Rough figures, taken from calculations and perturbed at random

Q: What does approximate HSE06 hybrid DFT give for a W(Hf)-Ba(Hf) pair in m-HfO2 (remark: the host may rearrange around Ba_Hf–W_Hf(+2); the host may rearrange around Ba_Hf(0))?
A: The Eb (positive = bound) for (Ba(Hf)–W(Hf))[2+] from Ba(Hf)[0] + W(Hf)[2+] is -0.71 eV.